compound  space group  system  functional  remark  result
amorphous Si82Hf18 oxide  -  -  ML-DFT (r2SCAN)  a learned potential made the glass  formation energy -2.97 eV/atom
SrTa4N2O12  P6_322  Sr diffusing interstitially, ion charge: 2, path: the easiest  ML-HSE06 on a learned potential's paths  -  migration barrier 2.19 eV
monolayer SnO on PtTe  -  -  ML-r2SCAN+rVV10  -  unrelaxed work of separation 0.28 J/m²
Co2Au5Rh4  C2/m  -  ML-DFT (r2SCAN)  -  formation energy 0.08 eV/atom